Approximate values: calculated results with some random noise added.

For the interface of CdSTe (31.25% Te) with InAs, pseudomorphic on GaSb(110) (remark: this method failed a lab check: barrier for electrons), the electron barrier from the first layer into the second expected from approximate HSE06 + SOC is -0.51 eV.
In this work, the electron barrier from the first layer into the second for the interface of GaAsSb (75% Sb) with Al0.4375Ga0.5625As0.4375Sb0.5625, pseudomorphic on GaAs0.25Sb0.75(001) at the approximate HSE06 + SOC level is 0.63 eV.
For the interface of LaInO3 with BiGa0.25In0.75O3, pseudomorphic on BiGa0.25In0.75O3(001) (remark: this method failed a lab check: barrier for electrons), the approximate dielectric-dependent hybrid + SOC electron barrier from the first layer into the second is about -0.93 eV.
Question: For the interface of SrZrO3 with BaZrO3, pseudomorphic on LaInO3(001) (remark: this method failed a lab check: barrier for electrons), what is the electron barrier from the first layer into the second in approximate dielectric-dependent hybrid + SOC? Answer: about -0.81 eV.
Next is the interface of AlGaN (50% Al) with AlN, pseudomorphic on AlN(0001), where approximate HSE06 + SOC puts the electron barrier from the first layer into the second at about 0.80 eV.
Density functional theory with approximate dielectric-dependent hybrid + SOC puts the electron barrier from the first layer into the second for the interface of KTaO3 with CaHfO3, pseudomorphic on KTaO3(001) (remark: this method failed a lab check: barrier for electrons) at 2.4 eV.
The approximate HSE06 + SOC prediction for the electron barrier from the first layer into the second of the interface of ZnSe with ZnMgS (6.25% Zn), pseudomorphic on ZnSe(001) is 0.58 eV.
